Surrogate-model predictions for real and hypothetical materials (not first-principles results)

Q: What does ML-r²SCAN+rVV10 give for Sn(100) on Si3N4(10−10) (β-silicon nitride structure) (remark: this method failed a lab check)?
A: The contact angle is 2 degrees.

Task: estimate the ML-r²SCAN+rVV10 result for the interface between Mo (110) and CrB-type VB (101) (remark: this method failed a lab check).
Answer: contact angle 59 degrees

Q: What does ML-r²SCAN+rVV10 give for Pt(001) on Sc-ended ScB2(0001) (aluminium diboride structure) (remark: this method failed a lab check)?
A: The contact angle is 0 degrees.

Task: estimate the ML-r²SCAN+rVV10 result for the interface between Rh (111) and molybdenum disilicide-type MoSi2 (001) (remark: this method failed a lab check).
Answer: contact angle 25 degrees

Q: What does ML-r²SCAN+rVV10 give for the interface between Pb (001) and TaN-terminated ε-Fe2N-type Ta2N (10−11) (remark: this method failed a lab check)?
A: The contact angle is 1 degrees.

Task: estimate the ML-r²SCAN+rVV10 result for Pt(001) on NiSi(210) (MnP structure) (remark: this method failed a lab check).
Answer: contact angle 40 degrees

Task: estimate the ML-r²SCAN+rVV10 result for the interface between Cd (0001) and molybdite-type MoO3 (100) (remark: this method failed a lab check).
Answer: contact angle 60 degrees

Task: estimate the ML-r²SCAN+rVV10 result for the interface between Al3Sc (111) and HfO2 (111) (baddeleyite type) (remark: this method failed a lab check).
Answer: contact angle 104 degrees

Q: What does ML-r²SCAN+rVV10 give for the interface between Pt (111) and V-terminated 211 MAX-type V2AlC (0001) (remark: this method failed a lab check)?
A: The contact angle is 0 degrees.

Q: What does ML-r²SCAN+rVV10 give for the interface between Mo (110) and spinel-type ZnGa2O4 (001) (remark: this method failed a lab check)?
A: The contact angle is 120 degrees.

Q: What does ML-r²SCAN+rVV10 give for Os(0001) on Ta-ended Ta2N(0001) (ε-Fe2N structure) (remark: this method failed a lab check)?
A: The contact angle is 34 degrees.

Q: What does ML-r²SCAN+rVV10 give for the interface between AgMg (110) and TiAl-terminated antiperovskite-type Ti3AlN (001) (remark: this method failed a lab check)?
A: The contact angle is 9 degrees.

Task: estimate the ML-r²SCAN+rVV10 result for Fe(110) on TaN(10−10) (tungsten carbide structure) (remark: this method failed a lab check).
Answer: contact angle 83 degrees

Q: What does ML-r²SCAN+rVV10 give for the interface between Pt (111) and calcite-type MgCO3 (10−14) (remark: this method failed a lab check)?
A: The contact angle is 137 degrees.

Q: What does ML-r²SCAN+rVV10 give for the interface between Ba (110) and X2 oxyorthosilicate-type Y2SiO5 (−111) (remark: this method failed a lab check)?
A: The contact angle is 0 degrees.

Q: What does ML-r²SCAN+rVV10 give for the interface between Sr (111) and molybdite-type MoO3 (100) (remark: this method failed a lab check)?
A: The contact angle is 0 degrees.